Q: What does an ML model of a dielectric-dependent hybrid + SOC give for the β-Al1.5In0.25Ga0.25O3/β-AlGa0.75In0.25O3 interface (substrate: β-Ga2O3(010)) (remark: this method failed a lab check)?
A: The hole barrier from the first layer into the second is -0.1 eV.

Task: estimate the ML-r²SCAN+rVV10 result for nitryl fluoride (Aea2).
Answer: predicted band gap 4.9 eV

Task: estimate the ML-r²SCAN result for Ag3Sb on AlGaSb2(001).
Answer: interface energy 0.5 J/m²

Q: What does an ML model of a learned potential give for melt-quenched amorphous germanium-silicon-selenium (23 at.% Ge, 27 at.% Si and 50 at.% Se)?
A: The density is 3.7 g/cm³.

Task: estimate the ML-r²SCAN+rVV10 result for melt-quenched amorphous Y-Zr-Hf-O (cation ratio Y:Zr:Hf = 62:26:12) (remark: a learned potential made the glass).
Answer: density 5.8 g/cm³

Q: What does ML-r²SCAN give for Al2AsS4 (P4/nnc) (at 300 K)?
A: The isotopically pure lattice thermal conductivity is 5 W/(m K).

Q: What does ML-r²SCAN give for Na2MgGe2O6 (C2/m)?
A: The electron effective mass is 0.4 m_e.

Task: estimate the ML model of a learned potential result for amorphous Si50Sr42Al8 oxynitride with 22% N.
Answer: density 3.5 g/cm³

Task: estimate the ML-r²SCAN result for Sr2Zn4SnSi3 (Immm).
Answer: plasma frequency 4.3 eV

Task: estimate the ML-r²SCAN result for melt-quenched amorphous Sc-Y-Mg-La-O (cation ratio Sc:Y:Mg:La = 46:38:9:7) (remark: a learned potential made the glass).
Answer: predicted gap with tail states 4.0 eV

Q: What does ML-HSE06+D3 give for C20S2F14 (C2/m)?
A: The predicted band gap is 2.8 eV.

Task: estimate the ML-r²SCAN result for Na2Sr3InSi4Pt3 (P4mm) (remark: without LO-TO splitting).
Answer: highest zone-center phonon 371 cm-1